## IrGa on H-terminated diamond(111)
ML-r²SCAN with HSE06 band edges results
remark: this method failed a lab check
ΦBn: 4.78 eV

## CoPt3Si4 in #11, neutral Si-site vacancy (V_Si), Si-rich growth conditions
ML-r2SCAN results
formation enthalpy: 1.00 eV

## strontium cerium oxide in #62
ML-HSE06 results
optical dielectric constant: 4.22

## AgGaTeSe in #24, Ag–Ga antisite pair, charge: 0
ML-r2SCAN results
defect formation energy E_form of a closely spaced antisite pair: 1.25 eV

## BaZn3O4 in #26
ML-PBEsol+U results
optical dielectric constant: 4.55

## amorphous Ta0.36Si0.34Y0.3O2.03
ML-r2SCAN results
remark: a learned potential made the glass
ΔEf: -3.20 eV/atom

## Rb3GePSe7 in P-1, N on Se's site
ML-r²SCAN+rVV10 with HSE06 band edges results
remark: further charges may be stable
E(0/-) - E_VBM: 1.00 eV

## Ca3HfBi6Os2 in #160
ML-r²SCAN+rVV10 results
rigidity modulus: 22.9 GPa

## CuSnPbS4 in Imma
ML-r2SCAN results
rigidity modulus: 25.1 GPa

## gallium(III) phosphide in #216, substitutional C impurity at the P site (C_P)
ML-HSE06 results
remark: further charges may be stable
E(0/-) - E_VBM: 0.05 eV

## SrAl2(103) surface in #141
ML-r²SCAN+rVV10 results
surface energy: 0.93 J/m^2

## amorphous Si0.66Ti0.34O2
ML-HSE06 results
remark: a learned potential made the glass
predicted band gap including tail states: 4.75 eV